Estimates for ideal, clean interfaces

With ML-r2SCAN+rVV10, we obtain for the tetragonal FePt(001)/tetragonal AgAlS₂(110) interface (remark: this method failed a lab check: work of separation) a separation work of 2.22 J/m2.